Estimates from a network trained on simulations for real and hypothetical materials

We ran an ML model of a dielectric-dependent hybrid + SOC on the junction between Sr₀.₅Ca₀.₅HfO₃ and PbTiO₃, (001) orientation, at the in-plane lattice constant of KTa₀.₇₅Nb₀.₂₅O₃ (remark: this method failed a lab check) and found that its VBO (Sr₀.₅Ca₀.₅HfO₃ relative to PbTiO₃) is -1.57 eV.
When the junction between SrTiO₃ and YScO₃, (001) orientation, at the in-plane lattice constant of Na₀.₅Ag₀.₅NbO₃ is calculated with an ML model of a dielectric-dependent hybrid + SOC (remark: this method failed a lab check), the VBO (SrTiO₃ relative to YScO₃) is 0.26 eV.
We ran an ML model of a dielectric-dependent hybrid + SOC on the junction between β-Al₁.₅In₀.₂₅Ga₀.₂₅O₃ and β-AlIn₀.₅Ga₀.₅O₃, (001) orientation, at the in-plane lattice constant of β-Al₀.₇₅Ga₁.₂₅O₃ (remark: this method failed a lab check) and found that its VBO (β-Al₁.₅In₀.₂₅Ga₀.₂₅O₃ relative to β-AlIn₀.₅Ga₀.₅O₃) is -0.39 eV.
When β-Al0.25In0.25Ga1.5O3/β-Al1.25Ga0.75O3 on β-Al0.5Ga1.5O3(010) is calculated with an ML model of a dielectric-dependent hybrid + SOC (remark: this method failed a lab check), the VBO (β-Al₀.₂₅In₀.₂₅Ga₁.₅O₃ relative to β-Al₁.₂₅Ga₀.₇₅O₃) is 0.10 eV.